| Formula | Functional | Valence offset (film less substrate) [eV] |
|---|---|---|
| RbLaSe2(0001)/scandium(III) telluride (001) stack | ML-r2SCAN+rVV10 with HSE06 band edges | 0.11 |
| barium zinc fluoride (010)/strontium cyanamide (01-12) stack | ML-r2SCAN+rVV10 with HSE06 band edges | -3.92 |